According to ML-r2SCAN, tetragonal InCuAs3Pd2Pt3 (P-4m2) has an unscreened plasma frequency of 4.32 eV.

According to ML-r2SCAN+rVV10, a-Ga-Si-W-O (cation ratio Ga:Si:W = 46:32:22) (remark: a learned potential made the glass) has a mass density ρ_m of 4.18 g/cm3.

At the ML-HSE06 with spin–orbit coupling level, Hg0.4375Mg0.5625Se/In0.1875Ga0.8125Sb on InAs(001) (remark: this method failed a lab check) shows a CBO (In0.1875Ga0.8125Sb relative to Hg0.4375Mg0.5625Se) of 0.48 eV.

At the ML-r2SCAN level, Sr4P6N12S (I-43m) (remark: without LO-TO splitting) shows a highest-frequency Γ mode without LO–TO splitting of 1216 1/cm.